crystal	theory	remark	result
amorphous GaGeSiTe (atomic ratio Ga:Ge:Si:Te = 6:16:39:39)	ML-HSE06	a learned potential made the glass	predicted E_g excluding tail states 1.5 eV
amorphous Ge45Mg39Ta16 oxide	ML-r²SCAN	a learned potential made the glass	predicted electronic gap counting tail states 3.8 eV
amorphous GeAsS (atomic ratio Ge:As:S = 28:32:40)	ML-HSE06	a learned potential made the glass	predicted E_g excluding tail states 2.1 eV
amorphous GeSbTeS (atomic ratio Ge:Sb:Te:S = 33:30:20:17)	ML-HSE06	a learned potential made the glass	predicted E_g excluding tail states 1.3 eV
amorphous Ga18.3Si13.4Y5.6O62.7	ML-r²SCAN	a learned potential made the glass	predicted electronic gap counting tail states 3.9 eV
amorphous GaAsSe (atomic ratio Ga:As:Se = 23:9:68)	ML-r²SCAN+D3	a learned potential made the glass	predicted E_g excluding tail states 1.5 eV
amorphous GeSiSe (atomic ratio Ge:Si:Se = 56:10:34)	ML-HSE06	a learned potential made the glass	predicted E_g excluding tail states 1.6 eV
amorphous Si15.8Al15.1Y5.9O63.2	ML-HSE06	a learned potential made the glass	predicted electronic gap counting tail states 5.7 eV
amorphous Ge13Si30Ga5Te52	ML-HSE06	a learned potential made the glass	predicted E_g excluding tail states 1.6 eV
amorphous Si26Sr6.8Y4.9O54.9N7.5	ML-r²SCAN	a learned potential made the glass	predicted electronic gap counting tail states 3.9 eV
amorphous Si25.7Mg12.7O56.7N4.9	ML-HSE06	a learned potential made the glass	predicted electronic gap counting tail states 4.8 eV
amorphous Si31.3La6.4O42.3N19.9	ML-r²SCAN	a learned potential made the glass	predicted electronic gap counting tail states 3.4 eV
amorphous GeSbTeSe (atomic ratio Ge:Sb:Te:Se = 28:6:46:20)	ML-HSE06	a learned potential made the glass	predicted E_g excluding tail states 1.4 eV
amorphous Si32.7Sr1O66.3	ML-HSE06	a learned potential made the glass	predicted electronic gap counting tail states 6.0 eV
amorphous Si74Ti26 oxide	ML-HSE06	a learned potential made the glass	predicted electronic gap counting tail states 4.9 eV
amorphous La18.5Si11.7Al7.5O62.3	ML-HSE06	a learned potential made the glass	predicted electronic gap counting tail states 5.5 eV
amorphous Si19.8Al14.9Ta3.4O44.5N17.3	ML-HSE06	a learned potential made the glass	predicted electronic gap counting tail states 4.1 eV
amorphous Si24.1Al13.6O49.9N12.5	ML-r²SCAN	a learned potential made the glass	predicted electronic gap counting tail states 3.8 eV
amorphous Si19.7Ti14.3Ge1.8O49.4N14.8	ML-r²SCAN	a learned potential made the glass	predicted electronic gap counting tail states 2.1 eV
amorphous Si86Ti14 oxynitride with 39% N	ML-HSE06	a learned potential made the glass	predicted electronic gap counting tail states 3.0 eV
amorphous GaGeTeSeS (atomic ratio Ga:Ge:Te:Se:S = 6:34:8:48:4)	ML-r²SCAN+D3	a learned potential made the glass	predicted E_g excluding tail states 1.5 eV
amorphous Si27.2Ta8.6O41.1N23.1	ML-HSE06	a learned potential made the glass	predicted electronic gap counting tail states 3.3 eV
amorphous Al22.2Mg22.2O55.6	ML-r²SCAN	a learned potential made the glass	predicted electronic gap counting tail states 3.7 eV
amorphous Al65Si35 oxynitride with 32% N	ML-r²SCAN	a learned potential made the glass	predicted electronic gap counting tail states 3.4 eV